Machine-learning estimates for possibly hypothetical materials

ML-r2SCAN run on Mn2S [Pn-3m] finished: mean linear thermal expansion at 300 K = 15.6 ppm/K
ML-r2SCAN, quasi-harmonic to first order run on ScB2 [P6/mmm] finished: mean linear thermal expansion at 300 K by r2SCAN = 6.1 10⁻⁶/K
ML-r2SCAN, quasi-harmonic to first order run on Be3Te5Zn2 [C2] finished: mean linear thermal expansion at 300 K by r2SCAN = 8.9 10⁻⁶/K
ML-r2SCAN, quasi-harmonic to first order run on PtAu2ZrO5 [P4mm] finished: mean linear thermal expansion at 300 K by r2SCAN = 3.4 10⁻⁶/K